Values estimated by a neural network for known or invented materials:

With ML-r²SCAN+rVV10, we obtain for BaCsScSe₃ in P2₁/m, monoclinic a modulus of rigidity of 16.0 GPa.
With ML-RPBE, we obtain for the (11-21) surface of ScIrSn in P-62m a CO adsorption energy using the revised PBE functional of Hammer, Hansen and Nørskov of -1.77 eV.
Calculations on the (100) surface of TiPd in Pm-3m with ML-DFT (r2SCAN) yield a surface energy γ of 1.91 J/m².
With ML-r²SCAN+rVV10 with HSE06 band edges, we obtain for C2/m Ni3Sn4(100) on R-3m Sr3P2O8(0001) (remark: this method failed a lab check) an electron barrier height of 3.85 eV.